## IrO4Pd(311) slab (Cmmm, orthorhombic)
ML-r²SCAN results
surface energy: 1.38 J/m2

## Bi2Fe8Rh3V2Zr4(102) slab (P4/mmm, tetragonal)
ML-r²SCAN results
surface energy: 1.72 J/m2

## BiLa3O6(001) slab (C2/m, monoclinic)
ML-r²SCAN results
surface energy: 0.59 J/m2

## As7Ba2I(110) slab (P213, cubic)
ML-r2SCAN+rVV10 results
surface energy: 0.39 J/m2

## CsGa3S5 (C2/m), (100) surface
ML-r2SCAN+rVV10 results
surface energy: 0.29 J/m2

## AlGaSc2(111) slab (P4/mmm, tetragonal)
ML-r²SCAN results
surface energy: 1.30 J/m2

## Ba3InN(100) slab (P4/mbm, tetragonal)
ML-r²SCAN results
surface energy: 0.37 J/m2

## Cs2PtF6 (Fm-3m), (111) surface
ML-r²SCAN results
surface energy: 0.10 J/m2

## Ti2CBi (P63/mmc), (10-11) surface
ML-r²SCAN results
surface energy: 1.15 J/m2

## K2O3Pb2(321) slab (I213, cubic)
ML-r2SCAN+rVV10 results
surface energy: 0.62 J/m2

## O2Sc2SnV(11-20) slab (P63/mmc, hexagonal)
ML-r²SCAN results
surface energy: 1.12 J/m2

## KSiTe2Th2(10-11) slab (P-3m1, trigonal)
ML-r²SCAN results
surface energy: 0.57 J/m2

## CNi3Re3(10-10) slab (P31m, trigonal)
ML-GGA-PBEsol results
surface energy: 2.80 J/m2

## Ni5Sn2(100) slab (C2/m, monoclinic)
ML-r²SCAN results
surface energy: 1.43 J/m2

## As2CrTi(012) slab (P21/m, monoclinic)
ML-r²SCAN results
surface energy: 1.18 J/m2

## CePtRh2(110) slab (Fm-3m, cubic)
ML-r²SCAN results
surface energy: 1.35 J/m2